ML estimates for known or invented materials (not simulated directly)

compound & space group & system & functional & valence band maximum below the vacuum level [eV] \\
\hline
K2Zr3OF12 & #166 & (0001) surface, from the bulk band edges & ML-r²SCAN & 7.8 \\
Sr2MgHfSe5 & #156 & (01-14) surface, from the bulk band edges & ML-HSE06 & 5.4 \\
Li2BaSr(PO4)2 & #147 & (10-10) surface, from the bulk band edges & ML-HSE06 & 6.6 \\
ZrCuAgTeSe4 & #6 & (001) surface, from the bulk band edges & ML-HSE06 & 5.3 \\
Sr2Mn3O8 & #12 & (110) surface, from the bulk band edges & ML-HSE06 & 5.9 \\
La2ZrO5 & P21/m & (001) surface, from the bulk band edges & ML-HSE06 & 6.2 \\
Rb2TaOCl5 & #107 & (110) surface, from the bulk band edges & ML-r²SCAN+rVV10 & 7.1 \\
La2SiGeO7 & #2 & (10-4) surface, from the bulk band edges & ML-r²SCAN & 7.0 \\
ZnSc2Se4 spinel & - & (111) surface, from the bulk band edges & ML-HSE06 & 5.1 \\
Al4GeO8 & #12 & (11-1) surface, from the bulk band edges & ML-HSE06 & 10.0 \\
GaGeBS4 & #4 & (10-1) surface, from the bulk band edges & ML-r²SCAN+rVV10 & 6.0 \\
YCrMo2F13 & #2 & (1-20) surface, from the bulk band edges & ML-HSE06 & 7.2 \\
ScGaS3 & #62 & (001) surface, from the bulk band edges & ML-r²SCAN & 6.7 \\
LiRhS2 & #166 & (0001) surface, from the bulk band edges & ML-r²SCAN & 3.5 \\
AgFe4F14 & P21/c & (010) surface, from the bulk band edges & ML-HSE06 & 10.3 \\
CsClF & I4/mmm & (101) surface, from the bulk band edges & ML-r²SCAN+rVV10 & 6.1 \\
Li2GeTe3 & #15 & (11-1) surface, from the bulk band edges & ML-HSE06 & 5.3 \\
Ra2SiP2 & #14 & (010) surface, from the bulk band edges & ML-r²SCAN+rVV10 & 2.4 \\
OSe2 & #12 & (010) surface, from the bulk band edges & ML-r²SCAN+rVV10 & 5.4 \\
CuHgInTe3 & #21 & (010) surface, from the bulk band edges & ML-HSE06 & 5.1 \\
boric oxide & #109 & (110) surface, from the bulk band edges & ML-HSE06 & 9.5 \\
titania & #227 & (111) surface, from the bulk band edges & ML-HSE06 & 9.0 \\
Rb2Ra2Mn3TeO12 & #164 & (01-12) surface, from the bulk band edges & ML-r²SCAN+U & 5.3 \\
ScGa3O6 & #33 & (011) surface, from the bulk band edges & ML-r²SCAN & 7.4 \\